Estimates, from a fitted model

Columns: ML-estimated thermal conductivity [W/mK]; ML-estimated average atomic volume [Å³]; ML-estimated formation enthalpy [eV/atom]; ML-estimated highest phonon frequency [meV]; ML-estimated hardness H [GPa]
CaNiTeO6: 6.1 12.17 -1.65 86 5.8
Ba1.008Y0.1Mn0.003Fe0.005Ni0.984C1.9O6: 2.6 11.97 -2.08 180 4.11
Cs3Bi2F4.5I1.5Cl3 (P-3m1): 0.35 29.6 -2.05 52 0.81
Sr3H6W2O12: 1.4 11.78 -2.12 310 3.19
SrRuS3: 2.1 19.50 -1.18 47 4.38
MgSe0.1S2.9: 2.1 21.0 -0.86 61 2.33
CrS2: 13 16.58 -0.76 53 5.9
MnV0.75Nb2.25S6: 2.8 17.79 -1.23 51 5.3
NaZn4SbO7: 3.2 11.35 -1.80 87 5.7
EuNiSb (F-43m): 7.0 22.6 -0.84 22 3.68
Hf0.8Zr0.2CoSn: 3.2 17.49 -0.51 31 7.8
Sn0.79Mn0.21O2: 16 11.33 -1.91 96 11.7
SrBiSeO: 1.4 24.4 -1.72 58 1.87
GdCuSO: 2.1 15.69 -2.25 62 3.86
LiYBr4: 0.9 29.1 -2.05 33 0.76
HoFe0.71Cr0.29O3: 3.2 11.31 -2.94 85 9.9